Estimates, from a fitted model

For each compound: ML-estimated band gap [eV]; ML-estimated atomic volume Ω [Å³]; ML-estimated shear modulus [GPa]
PPd0.94Er0.06S 1.2 17.91 33.7
Li0.9K0.1CdP 1.3 19.58 36.5
NaTmTe3 0.66 30.7 14.5
Rb2NbCu0.6Ag0.4Se4 2.1 31.3 8.8
Ba3Se3ClO8 4.5 18.38 22.1
PPbRbS5 2.4 26.5 11.5
Cd0.88Mn0.12S (F-43m) 2.6 24.2 17.5
Xe0.97K0.03 8.8 59.3 1.63
NaGa0.95Y0.05O2 4.6 13.30 33.2
SiNiF6 6.0 11.08 43.3
Fe5Sm3O12 1.9 12.23 70
MgHfO3 (Pnma) 6.4 11.07 105
ZnCs2Te2 3.1 42.3 7.4
Sr2As2PNF12 5.7 14.81 14.5
MgSr2TeO6 4.3 12.38 80
V3Sm2K3O12 3.2 15.91 27.7
LaRb3O4 (P2/c) 3.1 21.2 18.1
In3KSe5 2.1 30.0 11.0
Sn5GaAgSe12 1.2 27.3 14.0
SrSiV2O8 2.8 12.94 44.9
BSb2S 0.9 20.7 30.5
MgCsAs 1.3 31.0 16.3
Cd0.86Bi0.14O 2.3 13.84 41.5
In32Pd6S21 1.1 22.9 21.4